# ML estimates for known or invented materials (not calculations)

According to ML-r2SCAN+U, LiAs3O8 [#65] has a hole mass of 1.70 m_e.
At the ML-DFT-r2SCAN level, a V_Al× center in AgAlS2 [#122] (Al-rich chemical potentials) shows a formation energy E_f of 6.20 eV.
According to ML-r2SCAN+rVV10, VIr3 (110)/HfIr3 (110), fit 4 (remark: this method failed a lab check) has a W_sep of 6.82 J m-2.
According to ML-r2SCAN+rVV10 with HSE06 band edges, Hf(0001) on BaWO4(001) (scheelite structure) has a Φ_Bn of 1.36 eV.